According to ML-r2SCAN+rVV10 with HSE06 band edges, orthorhombic CaMnO3(010) on a CdSb-type ZnAs(100) substrate has a valence-band edge of the film above that of the substrate of -1.9 eV.